Estimated by a model fitted to DFT

| compound | symmetry | case | theory | remark | result |
|---|---|---|---|---|---|
| HfO2 | Pca21 | one Ca atom in place of a host Hf atom as a nearest neighbour of Ti occupying one Hf site | surrogate HSE06 | shallow levels aren't counted | transition level below conduction band (-3/-4) 0.51 eV |
| zinc-blende ZnSe | - | extra C atom between lattice sites immediately neighbouring a vacancy on the Se sublattice | ML-HSE06 | shallow levels aren't counted | distance of the +2/+1 level below the conduction band 1.57 eV |
| α-quartz GeO2 | P3121 | nearest-neighbour pair of a vacancy on the Ge sublattice and I substituting for O | surrogate HSE06 | shallow levels aren't counted | -1/-2 thermodynamic level below the CBM 0.63 eV |
| beta-Ga2O3 | C2/m | interstitial Ni next to interstitial vanadium (V, which isn't a vacancy) | ML-estimated DFT-HSE06 | shallow levels aren't counted | triple donor level (3+/2+) below Ec 1.62 eV |